Neural-network predictions for known or invented materials (not first-principles results)

We ran ML-r²SCAN on amorphous HfO2 covered by Fe3Zn (remark: a learned potential made the glass) and found that its work of adhesion Wad for rigid separation is 1.44 J/m^2.

When amorphous HfO2 covered by Sb3Be is calculated with ML-r²SCAN (remark: a learned potential made the glass), the work of adhesion Wad for rigid separation is 1.55 J/m^2.

We ran ML-r²SCAN on crystalline Mo3TiC4 on amorphous ZrO2 with 2 O/nm² between them (remark: a learned potential made the glass) and found that its work of adhesion Wad for rigid separation is 3.30 J/m^2.

We ran ML-r²SCAN on amorphous ZrO2 covered by AlIr (remark: a learned potential made the glass) and found that its work of adhesion Wad for rigid separation is 2.72 J/m^2.

When amorphous Al2O3 covered by PtZn is calculated with ML-r²SCAN (remark: a learned potential made the glass), the work of adhesion Wad for rigid separation is 1.25 J/m^2.

We ran ML-r²SCAN on Bi3Ta on amorphous ZrO2 (remark: a learned potential made the glass) and found that its work of adhesion Wad for rigid separation is 0.28 J/m^2.

When amorphous ZrO2 covered by Fe3Ca, with 2 interfacial O atoms per nm² is calculated with ML-r²SCAN (remark: a learned potential made the glass), the work of adhesion Wad for rigid separation is 3.09 J/m^2.

We ran ML-r²SCAN on amorphous HfO2 covered by Al3Ta (remark: a learned potential made the glass) and found that its work of adhesion Wad for rigid separation is 2.01 J/m^2.

When amorphous HfO2 covered by largely disordered Ni3Y is calculated with ML-r²SCAN (remark: a learned potential made the glass), the work of adhesion Wad for rigid separation is 3.50 J/m^2.

We ran ML-r²SCAN on amorphous Al2O3 covered by NiOs (remark: a learned potential made the glass) and found that its work of adhesion Wad for rigid separation is 1.59 J/m^2.

We ran ML-r²SCAN on crystalline VZn on amorphous Al2O3 with 7 O/nm² between them (remark: a learned potential made the glass) and found that its work of adhesion Wad for rigid separation is 1.86 J/m^2.

When amorphous HfO2 covered by largely disordered Si3Bi, with 2 interfacial O atoms per nm² is calculated with ML-r²SCAN (remark: a learned potential made the glass), the work of adhesion Wad for rigid separation is 2.25 J/m^2.

We ran ML-r²SCAN on Ta3W on amorphous Al2O3 (remark: a learned potential made the glass) and found that its work of adhesion Wad for rigid separation is 3.08 J/m^2.

We ran ML-r²SCAN on amorphous HfO2 covered by Ca3Mg (remark: a learned potential made the glass) and found that its work of adhesion Wad for rigid separation is 2.74 J/m^2.

We ran ML-r²SCAN on amorphous ZrO2 covered by largely disordered PtSc, with 2 interfacial O atoms per nm² (remark: a learned potential made the glass) and found that its work of adhesion Wad for rigid separation is 4.49 J/m^2.

When amorphous HfSiO4 covered by Pd3Ir is calculated with ML-r²SCAN (remark: a learned potential made the glass), the work of adhesion Wad for rigid separation is 0.69 J/m^2.

When amorphous HfO2 covered by crystalline MoYC2 is calculated with ML-r²SCAN (remark: a learned potential made the glass), the work of adhesion Wad for rigid separation is 2.67 J/m^2.

When amorphous ZrO2 covered by crystalline Mo3ZrC4, with 4.5 interfacial O atoms per nm² is calculated with ML-r²SCAN (remark: a learned potential made the glass), the work of adhesion Wad for rigid separation is 3.45 J/m^2.

When amorphous ZrO2 covered by crystalline NbSbN2 is calculated with ML-r²SCAN (remark: a learned potential made the glass), the work of adhesion Wad for rigid separation is 1.44 J/m^2.

We ran ML-r²SCAN on amorphous HfSiO4 covered by crystalline ZnWC2, with 7 interfacial O atoms per nm² (remark: a learned potential made the glass) and found that its work of adhesion Wad for rigid separation is 1.55 J/m^2.

When amorphous SiO2 covered by Rh3Pd is calculated with ML-r²SCAN (remark: a learned potential made the glass), the work of adhesion Wad for rigid separation is 0.53 J/m^2.

When amorphous ZrO2 covered by crystalline Ag3Re is calculated with ML-r²SCAN (remark: a learned potential made the glass), the work of adhesion Wad for rigid separation is 0.91 J/m^2.

When amorphous ZrO2 covered by AlY, with 7 interfacial O atoms per nm² is calculated with ML-r²SCAN (remark: a learned potential made the glass), the work of adhesion Wad for rigid separation is 3.56 J/m^2.

When amorphous ZrO2 covered by WTa, with 7 interfacial O atoms per nm² is calculated with ML-r²SCAN (remark: a learned potential made the glass), the work of adhesion Wad for rigid separation is 3.05 J/m^2.